Estimated by a model fitted to DFT

beta-Si$_{3}$N$_{4}$, complex formed by an As-for-N substitution and a C-for-N substitution (As$_{N}$–C$_{N}$) by ML-predicted HSE06 (remark: shallow levels aren't counted) -> transition level ε(0/1+) measured down from the CBM 3.83 eV
wurtzite GaN (space group P6$_{3}$mc, hexagonal), complex formed by a Sb-for-Ga substitution and a N monovacancy (Sb$_{Ga}$–V$_{N}$) by surrogate HSE06 (remark: shallow levels aren't counted) -> transition level ε(0/1+) measured down from the CBM 0.05 eV
α-quartz SiO$_{2}$, complex formed by Li in an interstitial position and interstitial O (Li$_{i}$–O$_{i}$) by ML-estimated HSE06 (remark: shallow levels aren't counted) -> transition level ε(1-/0) measured down from the CBM 4.6 eV
3C-SiC (space group F-43m), Ga on C's site next to Ge on Si's site by surrogate HSE06 (remark: shallow levels aren't counted) -> transition level ε(1+/2+) measured down from the CBM 2.05 eV
alpha-Al$_{2}$O$_{3}$ (space group R$\bar{3}$c, rhombohedral), complex formed by a B-for-Al substitution and an Al monovacancy (B$_{Al}$–V$_{Al}$) by ML-estimated HSE06 (remark: shallow levels aren't counted) -> transition level ε(1+/2+) measured down from the CBM 7.36 eV
zinc blende BN, complex formed by a C-for-B substitution and a Na-for-B substitution (C$_{B}$–Na$_{B}$) by ML-predicted HSE06 (remark: shallow levels aren't counted) -> transition level ε(1-/0) measured down from the CBM 4.35 eV
InGaZnO4 (space group P2/m), Cd on In's site next to Re on Ga's site, an ordered alloy by ML-predicted HSE06 (remark: shallow levels aren't counted) -> transition level ε(0/1+) measured down from the CBM 0.41 eV
cubic Y$_{2}$O$_{3}$, complex formed by an Al-for-Y substitution and Mn in an interstitial position (Al$_{Y}$–Mn$_{i}$) by estimated HSE06 (remark: shallow levels aren't counted) -> transition level ε(3+/4+) measured down from the CBM 4.97 eV
monoclinic HfO$_{2}$ (space group P2$_{1}$/c, monoclinic), complex formed by a B-for-Hf substitution and a W-for-Hf substitution (B$_{Hf}$–W$_{Hf}$) by surrogate HSE06 (remark: shallow levels aren't counted) -> transition level ε(1+/2+) measured down from the CBM 5.15 eV
diamond cubic Si (space group Fd-3m), Ag on Si's site next to Sn on Si's site by ML-HSE06 (remark: shallow levels aren't counted) -> transition level ε(1-/0) measured down from the CBM 0.37 eV
cubic diamond (C), complex formed by a Ga substitutional and a Si substitutional (Ga$_{C}$–Si$_{C}$) by ML-HSE06 (remark: shallow levels aren't counted) -> transition level ε(0/1+) measured down from the CBM 3.06 eV
HfZrO$_{4}$ (hafnium zirconium oxide) (space group Pc, monoclinic), complex formed by a Fe-for-Hf substitution and a P-for-Zr substitution (Fe$_{Hf}$–P$_{Zr}$), an ordered alloy by ML-predicted HSE06 (remark: shallow levels aren't counted) -> transition level ε(5-/3-) measured down from the CBM 0.39 eV
anatase (TiO$_{2}$), complex formed by a Ba-for-Ti substitution and a Mg-for-Ti substitution (Ba$_{Ti}$–Mg$_{Ti}$) by ML-estimated HSE06 (remark: shallow levels aren't counted) -> transition level ε(4-/3-) measured down from the CBM 1.65 eV
β-Ga2O3 (space group C2/m), Ta on Ga's site next to interstitial Cu by ML-estimated HSE06 (remark: shallow levels aren't counted) -> transition level ε(2+/3+) measured down from the CBM 1.26 eV
zinc blende SiGe, complex formed by a N-for-Ge substitution and a Pd-for-Ge substitution (N$_{Ge}$–Pd$_{Ge}$), an ordered alloy by ML-estimated HSE06 (remark: shallow levels aren't counted) -> transition level ε(1-/0) measured down from the CBM 0.6 eV
monoclinic ZrO$_{2}$ (space group P2$_{1}$/c, monoclinic), complex formed by Be in an interstitial position and Na in an interstitial position (Be$_{i}$–Na$_{i}$) by ML-HSE06 (remark: shallow levels aren't counted) -> transition level ε(1+/3+) measured down from the CBM 1.14 eV
wurtzite AlN, complex formed by an Ag-for-Al substitution and a N monovacancy (Ag$_{Al}$–V$_{N}$) by surrogate HSE06 (remark: shallow levels aren't counted) -> transition level ε(1-/0) measured down from the CBM 3.41 eV
Si$_{2}$N$_{2}$O (space group Cmc2$_{1}$, orthorhombic), complex formed by a Ca-for-Si substitution and a S-for-N substitution (Ca$_{Si}$–S$_{N}$) by ML-predicted HSE06 (remark: shallow levels aren't counted) -> transition level ε(3-/1-) measured down from the CBM 0.39 eV
rhombohedral LaAlO$_{3}$ (space group R$\bar{3}$c, rhombohedral), complex formed by a B-for-Al substitution and a Lu-for-La substitution (B$_{Al}$–Lu$_{La}$) by ML-predicted HSE06 (remark: shallow levels aren't counted) -> transition level ε(1+/2+) measured down from the CBM 5.06 eV
bixbyite In$_{2}$O$_{3}$, complex formed by a N-for-O substitution and a S-for-O substitution (N$_{O}$–S$_{O}$) by ML-predicted HSE06 (remark: shallow levels aren't counted) -> transition level ε(1+/3+) measured down from the CBM 1.11 eV